A missing O atom in monocalcium aluminate [Pna21, No. 33] (in the growth that favours it most) was studied in ML-r2SCAN with HSE06 band edges (remark: further charges may be stable), where its defect formation energy with EF halfway between the VBM and CBM equals 0.15 eV.
N on S's site in HgZn3S4 [Pmn21] was studied in an ML model of the study of a defect (r2SCAN, against HSE06's band edges) (remark: further charges may be stable), where its defect formation energy E_f (EF at midgap, most favorable chemical potentials) equals 3.30 eV.